Neural-network predictions for known or invented materials.

ML-DFT-r2SCAN predicts that Mn3Co3Si2(11-20) (R3m) has a r²SCAN adsorption energy of F of -1.36 eV.